These notes report only estimates from a machine-learned model of what the named methods would give, not calculations or measurements. Some random noise has been added.

ML-estimated r2SCAN | the Na interstitial at the interface that Si(001) forms with Hf3Si2 (U3Si2 type) (remark: an idealized interface) | energy of segregation (dopant at the optimal interface site minus dopant in the semiconductor) | -1.1 eV
This section concerns the Sn-on-Si substitution at the buried interface of amorphous Sc0.8Y0.2O1.5-covered Si(001) (remark: an idealized interface; a learned potential made the glass), whose segregation energy per dopant atom in ML-estimated r2SCAN is about -0.22 eV.
In this work, the interfacial dopant segregation energy for Au (fcc) on Ge(001) with the P_Ge substitutional defect at the interface (remark: an idealized interface) at the ML-estimated r2SCAN level is -1.2 eV.
For substitutional Sn at an interface site in the amorphous SiO1.22N0.52/Si(001) stack (remark: an idealized interface; a learned potential made the glass), the ML-estimated r2SCAN best-site segregation energy is -0.4 eV.
ML-estimated r2SCAN predicts the segregation energy (energy change on moving the dopant from inside the semiconductor to its most stable interface site) for the YSb/Si(001) interface with the Zn_i defect (remark: an idealized interface) to be -2.42 eV.
In this work, the interfacial segregation energy for interstitial Ag at the interface of Si(111) with an overlayer of Sb (remark: an idealized interface) at the ML-estimated r2SCAN level is -2.3 eV.
Next is Co at an interstitial site at the boundary between Si(110) and a film of Pd2Ga (remark: an idealized interface), where ML-estimated r2SCAN puts the interfacial dopant segregation energy at -1.9 eV.
For P substituting for Ge at the junction of TaC and Ge(110) (remark: an idealized interface), the minimum segregation energy (interface minus semiconductor interior, at the most favourable site) expected from ML-estimated r2SCAN is -1.28 eV.
What does ML-estimated r2SCAN give for the energy of segregation (dopant at the optimal interface site minus dopant in the semiconductor) of one H atom in an interstitial position at the Ge(001) face beneath a layer of YSb (remark: an idealized interface)? -1.56 eV.
